Estimates for ideal, clean interfaces

formula	method	remark	result
Cmcm TiSi2(021) on top of R-3m SrSn2As2(0001)	estimated r2SCAN+rVV10	-	ideal work of separation (W_sep) 0.83 J m-2
P42/nmc HfO2(101) on P63/m Ba4Ta2O9(0001)	estimated r2SCAN+rVV10	-	ideal work of separation (W_sep) 0.53 J m-2
Ga(010) on Al-ended AlB2(0001) (aluminium diboride structure)	estimated r2SCAN+rVV10	this method has passed no lab check, and failed one on pairs that react	separation work 1.75 J m-2
Pna21 ZnGeN2(010) on top of P21/m HfS3(001)	estimated r2SCAN+rVV10	-	ideal work of separation (W_sep) 0.35 J m-2